Properties predicted by machine learning for real and hypothetical materials (not calculations).

When the (010) surface of CaMgTe2 in Pca21 is calculated with ML-r2SCAN+rVV10, the surface energy is 0.48 J/m2.
We ran ML-r2SCAN meta-GGA on the (21-30) surface plane of Gd$_{2}$Si$_{3}$O$_{9}$ in P6$_{3}$/mcm, #193 and found that its surface energy is 1.14 J/m2.
We ran ML-r2SCAN meta-GGA on the (001) surface plane of Y$_{3}$S$_{4}$ in C2/m, #12 and found that its surface energy is 0.59 J/m2.
We ran ML-r2SCAN meta-GGA on the (100) surface plane of LiAgGeO$_{2}$ in Iba2, #45 and found that its surface energy is 0.50 J/m2.